ML-DFT (r2SCAN) predicts that intermetallic Y4CuAu3 (Pmm2, no. 25) has a −ε_1/ε_2 at 633 nm of 0.76.
ML-DFT (r2SCAN) predicts that Pd2Cu3Ag2 (P-31m) has a −ε_1/ε_2 at 633 nm of 0.72.
ML-DFT (r2SCAN) gives Sr2PdPt2In3 (Cm) a −ε_1/ε_2 at 633 nm of 0.49.
ML-r2SCAN+rVV10 predicts that scandium mercury sulfide (ScHgS) (Cmme, no. 67) has a −ε_1/ε_2 at 633 nm of 0.13.
ML-DFT (r2SCAN) predicts that SrAlGa8IrRh (I-4m2, no. 119) has a −ε_1/ε_2 at 633 nm of 0.20.
ML-DFT (r2SCAN) gives yttrium manganese nitride (YMn5N6) (C2/m, no. 12) a −ε_1/ε_2 at 633 nm of 0.02.
ML-DFT (r2SCAN) gives barium radium oxide (Ba3Ra9O44) (P4/m, no. 83) a −ε_1/ε_2 at 633 nm of 0.04.
ML-DFT (r2SCAN) gives Cu4Si5Ga (C2/m) a −ε_1/ε_2 at 633 nm of 0.12.
ML-DFT (r2SCAN) gives Pd5Ga2 (P-1) a −ε_1/ε_2 at 633 nm of 0.31.
ML-DFT (r2SCAN) predicts that hafnium titanium nitride (Hf4TiN5) (I4/m, no. 87) has a −ε_1/ε_2 at 633 nm of 4.30.
ML-DFT (r2SCAN) gives Sr3PtAs3Ge2 (P-62m, no. 189) a −ε_1/ε_2 at 633 nm of 0.03.
ML-DFT (r2SCAN) gives intermetallic ThMn2 (P6/mmm, no. 191) a −ε_1/ε_2 at 633 nm of 0.34.
ML-DFT (r2SCAN) gives Sc4RhCu2In (R-3m) a −ε_1/ε_2 at 633 nm of 0.06.
ML-DFT (r2SCAN) gives intermetallic ZnAu9Al2 (I41/amd, no. 141) a −ε_1/ε_2 at 633 nm of 1.93.
ML-DFT (r2SCAN) gives ZrRuRh (Imma) a −ε_1/ε_2 at 633 nm of 0.21.
ML-DFT (r2SCAN) gives Nb2In7C (P-6m2) a −ε_1/ε_2 at 633 nm of 0.69.